Machine-learning estimates, not calculations

{"formula": "SiC", "sg": "P6₃mc", "case": "Asᵢ migration, 4H, -1 charge state", "xc": "surrogate r2SCAN", "migration barrier [eV]": 1.9}